Machine-learning estimates, not calculations

Task: estimate the ML-estimated hybrid DFT (HSE06) result for the Ge(W)–Se(S) complex in 2H-WS₂ (No. 194) (remark: shallow levels aren't counted).
Answer: transition level above valence band (0/-1) 0.24 eV

Task: estimate the ML-hybrid DFT (HSE06) result for F on O's site next to Na on Hf's site in HfO2 (Pca21).
Answer: binding energy (positive if they attract) (F_O(-1) + Na_Hf(-3) → F_O–Na_Hf(-4)) 0.42 eV

Task: estimate the estimated hybrid DFT (HSE06) result for the Ga(Si)–Ti(Si) complex in beta-Si₃N₄.
Answer: binding energy (positive if they attract) (Ga_Si(0) + Ti_Si(0) → Ga_Si–Ti_Si(0)) 0.04 eV

Q: What does surrogate hybrid DFT (HSE06) give for the N(C)–Pt(C) complex in diamond (C) (remark: shallow levels aren't counted)?
A: The transition level above valence band (0/-1) is 3.18 eV.